Task: estimate the ML-DFT-r2SCAN result for the (211) surface of RhBe4 (space group I4/m).
Answer: E_vac − EF 4.7 eV